A fitted model's guesses for possibly hypothetical materials (not first-principles results):

- monolayer PdS2 on Ag(111): ML-r2SCAN+rVV10 W_ad (unrelaxed) 0.78 J m-2
- HfSiS–monolayer antimonene interface: ML-r2SCAN+rVV10 W_ad (unrelaxed) 0.28 J m-2
- NbN (100)–monolayer α-In2Se3 (octahedral In down) interface: ML-r2SCAN+rVV10 W_ad (unrelaxed) 1.88 J m-2
- Ni (100)–monolayer phosphorene interface: ML-r2SCAN+rVV10 W_ad (unrelaxed) 4.22 J m-2